K₃LaI₆ is associated with an ML-estimated melting point of 839 kelvins.

CdSiN₂ is associated with an ML-estimated melting point of 1558 kelvins.

Sr₂Mg(TlO₃)₂ is associated with an ML-estimated melting point of 1629 kelvins.